Output of a DFT surrogate for real and hypothetical materials:

According to ML-r²SCAN+U, trigonal ScGaW2O8 (0001) (space group P-3m1) (from the bulk band edges) has an IP of 7.30 eV.

According to ML-r²SCAN+rVV10, orthorhombic BaLaCuSeS2 (101) (space group Cmcm) (from the bulk band edges) has an IP of 4.90 eV.

At the ML-HSE06 hybrid DFT level, the (001) surface of Sb2Te2O5(TeO3)2 (space group P21/c) (from the bulk band edges) shows an IP of 6.19 eV.

According to ML-HSE06 hybrid DFT, tetragonal Sr3K2Fe2O5S2 (001) (space group I4/mmm) (from the bulk band edges) has an IP of 4.93 eV.

According to ML-r2SCAN meta-GGA, orthorhombic BiSnPtS3 (001) (space group P2_12_12_1) (from the bulk band edges) has an IP of 5.11 eV.

At the ML-r²SCAN+rVV10 level, orthorhombic Ba2BiAlS5 (100) (space group Cmc2_1) (from the bulk band edges) shows an IP of 4.98 eV.

At the ML-r²SCAN+rVV10 level, monoclinic CsAuS3 (100) (space group C2/c) (from the bulk band edges) shows an IP of 4.88 eV.

According to ML-r2SCAN meta-GGA, the (102) surface of tetragonal lithium hexafluorotantalate (LiTaF6) (space group P4_2/mcm) (from the bulk band edges) has an IP of 10.92 eV.